ML estimates for materials that may not exist (not calculations).

non-crystalline GaScMgOxNy (Ga:Sc:Mg = 68:17:15, O:N = 64:36) by ML-r²SCAN (remark: a learned potential made the glass) → formation energy -1.90 eV/atom
CuGaSnSe₄ (I-4) by ML-r²SCAN → electronic permittivity by r2SCAN 9.1
β-(InₓGa₁₋ₓ)₂O₃ (x = 0.125)/β-Al₀.₂₅In₀.₅Ga₁.₂₅O₃ heterostructure, pseudomorphic on β-AlGaO₃(001) by an ML model of a dielectric-dependent hybrid + spin-orbit coupling (remark: this method failed a lab check) → electron barrier from the first layer into the second -0.07 eV
GaN (000-1) contacted by LaGe by ML-r2SCAN with HSE06 band edges (remark: this method failed a lab check) → electron barrier 1.09 eV
BaPO₃ (P6₃/mmc), (0001) surface by ML-r²SCAN → surface energy 0.38 J/m2
Zr₂IrC (R-3m), (10-11) surface by ML-r²SCAN → surface energy 1.86 J/m2
P4mm BaTiO₃ (210) on Fm-3m Yb (111) by ML-r2SCAN+rVV10 (remark: this method failed a lab check) → work of separation 2.43 J/m²
non-crystalline TeTiLaOxNy (Te:Ti:La = 81:9:10, O:N = 91:9) by an ML model of a learned potential → density 4.81 g/cm³